Approximate values: calculated results with some random noise added.

The binding energy (> 0 is attractive) for neutral pair from neutral constituents for Ga on Sb's site next to Te on Sb's site in zinc-blende GaSb (F-43m) (remark: Ga_Sb(0) may not be converged), according to approximate HSE06 hybrid DFT, is about 0.9 eV.
We consider a Hf atom occupying an In lattice site paired with an In vacancy in InGaZnO$_{4}$ (P2/m, #10, chemically ordered alloy) (remark: the host may rearrange around Hf_In–v_In(+1); Hf_In–v_In can rearrange into a lower defect), for which the approximate PBE0 (1+/1−) CTL above the VBM is 1.7 eV.
For GeI2 on PtSe2 (remark: this method failed a lab check: barrier for holes), we find the approximate r2SCAN+rVV10 with HSE06 band edges valence band offset E$_{v}$(bottom layer) − E$_{v}$(top layer) to be about 0.72 eV.
The predicted Schottky barrier height for electrons for a hexagonal Pr(0001)/hexagonal AlN(10$\bar{1}$0) Schottky contact (remark: this method failed a lab check: a barrier's change between two metals on one substrate; 4f levels left out), using approximate r2SCAN+rVV10 with HSE06 band edges, is about 2.57 eV.
Approximate HSE06 with spin–orbit coupling | the AlAs/In$_{0.25}$Al$_{0.75}$As$_{0.3125}$P$_{0.6875}$ heterojunction, strained to GaAs (110) | conduction band offset E$_{c}$(second layer) − E$_{c}$(first layer) | about -0.3 eV
The approximate r2SCAN meta-GGA prediction for the (1+/1−) CTL above the VBM of an Al atom occupying a Ge lattice site paired with an O vacancy in tetragonal GeO$_{2}$ is 2.3 eV.
Checked the approximate r2SCAN+rVV10 with HSE06 band edges valence band offset E$_{v}$(bottom layer) − E$_{v}$(top layer) for a HfSSe/arsenene van der Waals heterostructure (remark: this method failed a lab check: barrier for holes) and got about 0.08 eV.
Q: What is the approximate HSE06 hybrid DFT binding energy (> 0 is attractive) for neutral pair from neutral constituents for C on Ga's site next to Mn on Ga's site in wurtzite GaN (P63mc)? A: about 2.51 eV.
If approximate r2SCAN+rVV10 with HSE06 band edges is used for cubic ScN(100) on top of trigonal CaI$_{2}$(0001), the resulting valence band offset E$_{v}$(film) − E$_{v}$(substrate) is 2.91 eV.
The value we adopt for the approximate HSE06 hybrid DFT (2+/1+) CTL above the VBM of a C atom occupying an O lattice site paired with a Ca atom occupying a Hf lattice site in monoclinic HfO$_{2}$ (P2$_{1}$/c, #14) (remark: the host may rearrange around C_O–Ca_Hf(+1)) is about 3.2 eV.
